ML-r²SCAN+rVV10 predicts that tetragonal Cs4Ba2Y5Sc4Al3Bi2 (P-4m2, no. 115) has an rms Fermi velocity ⟨v_F²⟩^(1/2) of 2.1 ×10⁵ m/s.
ML-r²SCAN predicts that cubic Mg8RhIr2 (Pm-3m, no. 221) has an rms Fermi velocity ⟨v_F²⟩^(1/2) of 6.8 ×10⁵ m/s.
ML-r²SCAN gives LaRu2Zn2B (P4/mmm) an rms Fermi velocity ⟨v_F²⟩^(1/2) of 3.7 ×10⁵ m/s.
ML-r²SCAN gives Ca3Si4 (Immm) an rms Fermi velocity ⟨v_F²⟩^(1/2) of 4.9 ×10⁵ m/s.
ML-r²SCAN predicts that orthorhombic Sc3Ni4Ga4 (Immm, no. 71) has an rms Fermi velocity ⟨v_F²⟩^(1/2) of 3.9 ×10⁵ m/s.
ML-r²SCAN predicts that orthorhombic HoCrB4 (Pbam, no. 55) has an rms Fermi velocity ⟨v_F²⟩^(1/2) of 2.4 ×10⁵ m/s.
ML-r²SCAN gives PdRuAs2 (Pmn21) an rms Fermi velocity ⟨v_F²⟩^(1/2) of 4.5 ×10⁵ m/s.
ML-r²SCAN predicts that tetragonal Rh2Pt9Cu (P4/mmm, no. 123) has an rms Fermi velocity ⟨v_F²⟩^(1/2) of 3.6 ×10⁵ m/s.
ML-r²SCAN predicts that orthorhombic CaFe2SbN (Cmcm, no. 63) has an rms Fermi velocity ⟨v_F²⟩^(1/2) of 2.0 ×10⁵ m/s.
ML-r²SCAN predicts that Ba4In9Ir2Pd3 (P1) has an rms Fermi velocity ⟨v_F²⟩^(1/2) of 4.0 ×10⁵ m/s.
ML-r²SCAN predicts that orthorhombic SrAg2MgSn (Imm2, no. 44) has an rms Fermi velocity ⟨v_F²⟩^(1/2) of 6.7 ×10⁵ m/s.
ML-r²SCAN predicts that CaLa2Rh (R3m) has an rms Fermi velocity ⟨v_F²⟩^(1/2) of 3.1 ×10⁵ m/s.
ML-r²SCAN predicts that tetragonal YNi2B2C (I4/mmm, no. 139) has an rms Fermi velocity ⟨v_F²⟩^(1/2) of 4.3 ×10⁵ m/s.
ML-r²SCAN gives hexagonal Zr2Co3Ga (P6_3/mmc, no. 194) an rms Fermi velocity ⟨v_F²⟩^(1/2) of 2.0 ×10⁵ m/s.
ML-r²SCAN gives Sr5Sc4Al (P4/mmm) an rms Fermi velocity ⟨v_F²⟩^(1/2) of 2.4 ×10⁵ m/s.
ML-r²SCAN predicts that ZnAu4 (I4/m) has an rms Fermi velocity ⟨v_F²⟩^(1/2) of 13 ×10⁵ m/s.